At the ML-r²SCAN+rVV10 level, a neutral Sb vacancy in CeRhIn4Sb [P4/mmm] (Sb-rich) shows a formation energy E_f of 1.6 eV.
At the ML-r2SCAN meta-GGA level, the point defect v_Y⁰ in yttrium silicide Y₃Si₄ [#63] (in the yttrium-rich limit) shows a formation energy E_f of 3.4 eV.
According to ML-r2SCAN meta-GGA, the point defect v_P⁰ in lithium magnesium phosphide LiMgP [#62] (in the phosphorus-rich limit) has a formation energy E_f of 4.2 eV.
At the ML-r2SCAN meta-GGA level, the point defect v_Al⁰ in Fe-Mn-Al compound Fe₂MnAl [#107] (in the aluminum-rich limit) shows a formation energy E_f of 2.4 eV.
At the ML-r2SCAN meta-GGA level, the point defect v_S⁰ in Mg₄GeS₂ [#63] (in the sulfur-rich limit) shows a formation energy E_f of 4.4 eV.
At the ML-r²SCAN+rVV10 level, the point defect v_Se⁰ in AgGaSiSe₄ [#82] (in the selenium-rich limit) shows a formation energy E_f of 2.4 eV.
At the ML-r2SCAN meta-GGA level, the point defect v_In⁰ in Sc-Ni-In compound ScNiIn₂ [#63] (in the indium-rich limit) shows a formation energy E_f of 1.8 eV.
At the ML-r2SCAN meta-GGA level, a neutral Al vacancy in Zn2Al [Pnma] (Al-rich) shows a formation energy E_f of 0.2 eV.
According to ML-r2SCAN meta-GGA, a neutral In vacancy in Sb2InTe [Cmcm] (In-rich) has a formation energy E_f of 0.8 eV.
According to ML-r2SCAN meta-GGA, a neutral N vacancy in ZnZrN2 [P3m1] (N-rich) has a formation energy E_f of 3.3 eV.
At the ML-r2SCAN meta-GGA level, the point defect v_Zn⁰ in magnesium zinc oxide MgZn₂O₃ [#139] (in the zinc-rich limit) shows a formation energy E_f of 4.8 eV.
According to ML-r2SCAN meta-GGA, the point defect v_P⁰ in Zn₂GeTe₃As₂P₄ [#5] (in the phosphorus-rich limit) has a formation energy E_f of 1.4 eV.
At the ML-r²SCAN+rVV10 level, the point defect v_Se⁰ in ordered SrTe₀.₇₅Se₀.₂₅ [#13] (in the selenium-rich limit) shows a formation energy E_f of 5.3 eV.
At the ML-r2SCAN meta-GGA level, the point defect v_Ba⁰ in barium ruthenium oxide BaRuO₃ [#194] (in the barium-rich limit) shows a formation energy E_f of 6.5 eV.
At the ML-r2SCAN meta-GGA level, a neutral Ni vacancy in CuNi3 [R-3m] (Ni-rich) shows a formation energy E_f of 1.3 eV.
According to ML-r²SCAN+rVV10, the point defect v_Se⁰ in Na₂Ca₂MnSn₃Se₁₀ [#4] (in the selenium-rich limit) has a formation energy E_f of 1.3 eV.